Estimated by a model fitted to DFT

When Br on O's site next to interstitial Cu in monoclinic HfO2 is calculated with ML-HSE06 (remark: shallow levels aren't counted), the transition level above valence band (+4/+3) is 0.44 eV.